ML estimates for real and hypothetical materials

[ML-r²SCAN] Mn3InGe2 (P6/mmm): C13 = 35 GPa